# Surrogate-model predictions for possibly hypothetical materials (not simulated directly)

Q: What does ML-r2SCAN+rVV10 give for a (10-12)-oriented surface of Ge2CI2 [P-3c1]?
A: The ionization energy is 5.0 eV.

Task: estimate the ML-r2SCAN+rVV10 result for a (0001)-oriented surface of Cu2Te3I2 [R-3m].
Answer: ionization energy 5.5 eV

Task: estimate the ML-r2SCAN+rVV10 result for the (012) surface of CuSeP [Pna21].
Answer: ionization energy 5.0 eV

Q: What does ML-DFT (r2SCAN) give for a (2 2 -1)-oriented surface of NbMnCaN3 [Cc]?
A: The ionization energy is 3.3 eV.

Q: What does ML-r2SCAN+rVV10 give for a (1 1 1)-oriented surface of Tc2Ti2Li2O9 [Cm]?
A: The ionization energy is 5.2 eV.

Q: What does ML-DFT (r2SCAN) give for a (1 1 0)-oriented surface of WMn3Mg6Se9S2 [I4/m]?
A: The ionization energy is 4.6 eV.

Q: What does ML-r2SCAN+rVV10 give for a (0001)-oriented surface of TiN2H2 [P63/mmc]?
A: The ionization energy is 3.2 eV.

Task: estimate the ML-r2SCAN+rVV10 result for the (0001) surface of Ca2Al2TeS4 [P-3m1].
Answer: ionization energy 4.8 eV

Task: estimate the ML-r2SCAN+U result for a (01-15)-oriented surface of FeMgO2 [R-3m].
Answer: ionization energy 3.4 eV

Q: What does ML-r2SCAN+rVV10 give for a (1 0 -2)-oriented surface of Ba3Ge4P6 [P21/m]?
A: The ionization energy is 3.4 eV.

Task: estimate the ML-DFT (r2SCAN) result for a (-1 2 3)-oriented surface of TePb8Se7O32 [P1].
Answer: ionization energy 7.2 eV

Task: estimate the ML-r2SCAN+rVV10 result for the (10-10) surface of MgWN2 [P63/mmc].
Answer: ionization energy 3.5 eV

Q: What does ML-r2SCAN+rVV10 give for a (0 1 0)-oriented surface of C9H10EuN3O9 [P-1]?
A: The ionization energy is 6.5 eV.

Q: What does ML-DFT (r2SCAN) give for a (0 0 1)-oriented surface of Ga32O47Se [C2]?
A: The ionization energy is 6.7 eV.

Task: estimate the ML-DFT (r2SCAN) result for a (1 1 3)-oriented surface of LaTeF [P42/mmc].
Answer: ionization energy 4.7 eV

Q: What does ML-DFT (r2SCAN) give for a (21-34)-oriented surface of MnLa3O6 [R-3]?
A: The ionization energy is 3.1 eV.

Task: estimate the ML-DFT (r2SCAN) result for a (2 0 -1)-oriented surface of Dy2SiO5 [C2/c] (remark: 4f levels left out).
Answer: ionization energy 6.6 eV

Q: What does ML-DFT (r2SCAN) give for a (1 1 0)-oriented surface of GdRbCs2I6 [Fm-3m]?
A: The ionization energy is 6.0 eV.

Task: estimate the ML-r2SCAN+rVV10 result for a (01-11)-oriented surface of MgAg2Te2 [P-3m1].
Answer: ionization energy 5.0 eV

Q: What does ML-r2SCAN+rVV10 give for a (2 1 1)-oriented surface of OsCs16Fr2Br14Cl6 [Fm-3m]?
A: The ionization energy is 3.2 eV.

Task: estimate the ML-DFT (r2SCAN) result for a (1 1 0)-oriented surface of Hf8Ba5Ca2O22F2 [C2/m].
Answer: ionization energy 5.6 eV

Q: What does ML-DFT (r2SCAN) give for a (0 0 1)-oriented surface of WO3 (tungstia) [I41/amd]?
A: The ionization energy is 8.0 eV.

Q: What does ML-DFT (r2SCAN) give for the (111) surface of CsZnAlSe3 [C2/c]?
A: The ionization energy is 4.9 eV.

Q: What does ML-DFT (r2SCAN) give for a (1 -1 0)-oriented surface of OsHf15O32 [P1]?
A: The ionization energy is 5.0 eV.

Q: What does ML-DFT (r2SCAN) give for the (010) surface of Na10Mg3Zn7N10 [Pmn21]?
A: The ionization energy is 2.5 eV.

Task: estimate the ML-r2SCAN+rVV10 result for a (0001)-oriented surface of Nb3RbO6 [R-3].
Answer: ionization energy 2.1 eV

Task: estimate the ML-DFT (r2SCAN) result for a (0 0 1)-oriented surface of Hf2In2Ca5O11F2 [I4/mmm].
Answer: ionization energy 5.2 eV

Q: What does ML-r2SCAN+rVV10 give for the (0001) surface of TeO2 [P-3m1]?
A: The ionization energy is 6.8 eV.

Q: What does ML-r2SCAN+rVV10 give for a (11-26)-oriented surface of Na2S (sodium monosulfide) [P63/mmc]?
A: The ionization energy is 3.6 eV.

Q: What does ML-r2SCAN+rVV10 give for a (1 1 4)-oriented surface of SnGa4Sb2Te [I-42m]?
A: The ionization energy is 4.7 eV.

Q: What does ML-r2SCAN+rVV10 give for a (0 0 1)-oriented surface of BrF5 (bromine(V) fluoride) [Cmc21]?
A: The ionization energy is 9.7 eV.

Task: estimate the ML-DFT (r2SCAN) result for a (0 0 1)-oriented surface of MoB2O6 [C2].
Answer: ionization energy 8.5 eV